ML-r²SCAN gives the SnZnTeO6(10-10) surface [P321, #150] a surface energy of 1.3 J/m2.

ML-GGA-PBEsol predicts that Zr3Tc2Tl [P-62m] has an energy of formation of -0.3 eV/atom.

ML-r2SCAN+rVV10 gives the Pb(100)/ZrSe3 monolayer junction a unrelaxed work of separation of 0.7 J/m².

ML-r2SCAN+rVV10 with HSE06 band edges gives the Cu(111)/rhombohedral GeTe(11-20) interface (remark: this method failed a lab check) an electron barrier of 0.5 eV.